Surrogate-model predictions

compound  case  functional  migration barrier [eV]
zinc-blende BAs  Zr$_\text{i}$ migration, net charge 0  ML-predicted DFT (r2SCAN)  2.55